Estimates, from a fitted model

For each compound: ML-estimated low-frequency dielectric constant; ML-estimated formation enthalpy [eV/at.]; ML-estimated shear modulus [GPa]; ML-estimated incompressibility [GPa]; ML-estimated Debye temperature [kelvin]
SrSiSnO₅: 15 -2.85 55 110 460
DyZrTaO6: 25 -3.61 85 166 460
rhombohedral CrPO₂ (R3̄m): 9 -1.87 58 95 480
In2CuS4: 14 -0.64 23.6 69 250
Mo₁.₃₈Sn₀.₆₂O₃: 19 -1.83 46.1 96 340
TiNa₂O₃: 11 -2.68 34.4 65 470
AgMn₀.₈₁Ni₀.₁₉PO₄: 10 -1.97 35.2 94 370
CuEu₂Ge₂O₇: 11 -2.43 40.1 98 350
PbTi₀.₄₄Hf₀.₅₆O₃: 330 -2.63 46.9 103 290
LiB₀.₉Al₀.₁C: 17 -0.45 111 123 1000
InHo₂SmSi₂O₁₀: 12 -3.36 65 146 450
Bi₀.₂₄Y₀.₇₆VO₄: 18 -2.87 44.1 128 410
GaScBa₂O₅: 16 -3.13 52 107 390
Sc₃K₅CaO₈: 13 -2.85 36.4 77 440
MgLi₆O₄: 8 -2.25 67 86 860
Sn₃GeS₅: 23 -0.46 16.3 23.2 220
Cs₀.₃FeNa₂.₇S₃: 10 -1.14 13.0 27.8 260
Sb₂H₄Ni₂O₉: 9 -1.36 59 107 490
orthorhombic GdO₆RuTa (Pnma): 26 -2.70 70 162 400
Pd₂La₂N₄O: 24 -1.04 62 131 350
Nb₄Sr₃Cu₂S₁₅: 20 -1.32 25.6 52 280
MnGeC₂: 15 0.24 64 114 450
Ba₂Ca₀.₉₆Zn₀.₀₄SO₆: 13 -2.81 54 104 420
Na4Fe0.7Co0.3O4: 10 -1.65 24.6 55 390